According to ML-r2SCAN+rVV10, cubic boron nitride (100) deposited on tetragonal ruthenium dioxide (110) (remark: this method failed a lab check) has a work of interfacial separation of 3.06 J/m².
At the ML-r2SCAN+rVV10 level, I4/mcm Ta5Ge3(101) on F-43m ScPdSb(110), fit 2 (remark: this method failed a lab check) shows a work of interfacial separation of 2.65 J/m².
At the ML-r2SCAN+rVV10 level, tetragonal tin(110) deposited on hexagonal praseodymium(0001), coincidence cell 2 (remark: this method failed a lab check) shows a work of interfacial separation of 2.33 J/m².
At the ML-r2SCAN+rVV10 level, cubic VRh3(100) deposited on cubic Sr3BiN(110) (remark: this method failed a lab check) shows a work of interfacial separation of 1.59 J/m².